Properties predicted by machine learning for known or invented materials (not simulated directly)

ML-r2SCAN+rVV10 gives a monoclinic CuAl(001)/tetragonal molybdenum disilicide (001) junction (remark: this method failed a lab check) a work of separation W<sub>sep</sub> of 2.92 J/m2.
ML-r2SCAN+rVV10 predicts that a cubic aluminum arsenide (110)/orthorhombic potassium peroxide (110) junction, lattice match 2 (remark: this method failed a lab check) has a work of separation W<sub>sep</sub> of 0.81 J/m2.
ML-r2SCAN+rVV10 gives a tetragonal copper indium sulfide (110)/cubic radium(110) junction (remark: this method failed a lab check) a work of separation W<sub>sep</sub> of 1.74 J/m2.
ML-r2SCAN+rVV10 gives a trigonal tantalum hemicarbide (0001)/hexagonal Ta<sub>2</sub>GaC(0001) junction (remark: this method failed a lab check) a work of separation W<sub>sep</sub> of 6.44 J/m2.
ML-r2SCAN+rVV10 gives Fm-3m LiBr(100) on P63/mmc BN(0001) (remark: this method failed a lab check) a work of separation W<sub>sep</sub> of 0.25 J/m2.
ML-r2SCAN+rVV10 predicts that a cubic gold(111)/cubic strontium titanate (100) junction (remark: this method failed a lab check) has a work of separation W<sub>sep</sub> of 0.86 J/m2.
ML-r2SCAN+rVV10 gives a monoclinic zirconium trisulfide (001)/hexagonal molybdenum disulfide (0001) junction (remark: this method failed a lab check) a work of separation W<sub>sep</sub> of 0.32 J/m2.
ML-r2SCAN+rVV10 gives a tetragonal iridium oxide (110)/trigonal CaIr<sub>2</sub>P<sub>2</sub>(10-10) junction (remark: this method failed a lab check) a work of separation W<sub>sep</sub> of 2.66 J/m2.
ML-r2SCAN+rVV10 gives Fm-3m RbF(100) on R-3m MoB2(01-12) (remark: this method failed a lab check) a work of separation W<sub>sep</sub> of 0.74 J/m2.
ML-r2SCAN+rVV10 predicts that an orthorhombic V<sub>3</sub>B<sub>4</sub>(001)/orthorhombic zirconia(100) junction (remark: this method failed a lab check) has a work of separation W<sub>sep</sub> of 2.87 J/m2.
ML-r2SCAN+rVV10 predicts that Fd-3m MgAl2O4(110) on P-3m1 BaMg2Sb2(0001), fit 2 (remark: this method failed a lab check) has a work of separation W<sub>sep</sub> of 1.21 J/m2.
ML-r2SCAN+rVV10 gives a cubic indium phosphide (110)/hexagonal silicon nitride (10-10) junction, lattice match 2 (remark: this method failed a lab check) a work of separation W<sub>sep</sub> of 1.50 J/m2.
ML-r2SCAN+rVV10 gives a cubic aluminum(100)/monoclinic zinc metasilicate (100) junction (remark: this method failed a lab check) a work of separation W<sub>sep</sub> of 1.49 J/m2.
ML-r2SCAN+rVV10 predicts that Pm-3m FeNi3(100) on F-43m ZnSe(100) (remark: this method failed a lab check) has a work of separation W<sub>sep</sub> of 2.29 J/m2.
ML-r2SCAN+rVV10 predicts that a cubic lanthanum zirconate (110)/hexagonal aluminum nitride (11-20) junction (remark: this method failed a lab check) has a work of separation W<sub>sep</sub> of 1.20 J/m2.
ML-r2SCAN+rVV10 predicts that a monoclinic hafnium triselenide (001)/cubic manganese sulfide (100) junction (remark: this method failed a lab check) has a work of separation W<sub>sep</sub> of 0.42 J/m2.
ML-r2SCAN+rVV10 predicts that I4/mmm Ba2ZrO4(001) on P63/mmc VP(10-10) (remark: this method failed a lab check) has a work of separation W<sub>sep</sub> of 0.44 J/m2.
ML-r2SCAN+rVV10 predicts that a cubic HoTl(110)/cubic lithium antimonide (110) junction (remark: this method failed a lab check) has a work of separation W<sub>sep</sub> of 1.18 J/m2.
ML-r2SCAN+rVV10 gives P4/mmm MnPt(110) on Fd-3m Si(100) (remark: this method failed a lab check) a work of separation W<sub>sep</sub> of 3.22 J/m2.
ML-r2SCAN+rVV10 predicts that a hexagonal magnesium(0001)/titanium disilicide (021) (Cmcm) junction (remark: this method failed a lab check) has a work of separation W<sub>sep</sub> of 1.77 J/m2.
ML-r2SCAN+rVV10 gives a rhombohedral LaCuO<sub>2</sub>(11-20)/tetragonal V<sub>3</sub>B<sub>2</sub>(100) junction (remark: this method failed a lab check) a work of separation W<sub>sep</sub> of 2.95 J/m2.
ML-r2SCAN+rVV10 gives P-3m1 Sm2O2S(01-11) on Cmcm NaAlF4(010) (remark: this method failed a lab check) a work of separation W<sub>sep</sub> of 0.41 J/m2.
ML-r2SCAN+rVV10 gives Pm-3m BaNbO3(111) on F-43m AlSb(100), fit 4 (remark: this method failed a lab check) a work of separation W<sub>sep</sub> of 2.28 J/m2.
ML-r2SCAN+rVV10 gives an orthorhombic calcium stannate (010)/orthorhombic barium zinc oxysulfide (010) junction (remark: this method failed a lab check) a work of separation W<sub>sep</sub> of 0.93 J/m2.